# Neural-network predictions (not calculations)

Formula; Space group; Theory; Remark; Result
AgCl3LiTl; #11; ML-r²SCAN with spin–orbit coupling; -; spin-splitting energy ΔE (VB) 0.00 meV
Mg3HgTe4; P-43m; ML-r²SCAN+rVV10 and r²SCAN; -; longitudinal g_max 49 mV m/N
tetragonal molybdenum disilicide (001)/monoclinic HZO(001) [ferroelectric hafnia (100)] junction; -; ML-r²SCAN+rVV10; -; interface dipole potential 0.34 eV
NiRh7Si2SrY2; #44; ML-DFT (r2SCAN); -; spectral reflectance R(λ) at 633 nm 58.7 %
Dy8S3Sc4Te9; #10; ML-r²SCAN+rVV10; -; maximum ρλ over the transport axes 89 ×10⁻¹⁶ Ω m²
H6O3S5; #14; ML-r²SCAN+rVV10; -; average volume per atom 13.2 A^3/atom
La2Se5Zr; #62; ML-r²SCAN with spin–orbit coupling; -; α (VB spin splitting) 0.0000 eV Å
AgBiO5S; #15; ML-r²SCAN shifted to the HSE06 gap with spin–orbit coupling; -; photovoltaic efficiency limit of a 0.5 μm film from direct optical transitions 6.6 %
VCr3Fe2Mo4O15; P21; ML-r²SCAN+U; -; vibrational Helmholtz energy A_vib at 600 K -28 meV atom⁻¹
I41/amd Sn(110) on Fm-3m MgO(100); -; ML-r²SCAN+rVV10 with HSE06 band edges; this method failed a lab check; Schottky barrier to the valence band 2.35 eV
thallium(III) fluoride (TlF3); #63; ML-DFT (r2SCAN); -; vibrational Helmholtz energy A_vib at 1000 K -337 meV atom⁻¹
HgLa4O7; #31; ML-DFT (r2SCAN); -; estimated bandgap volume deformation potential α_V 0.05 eV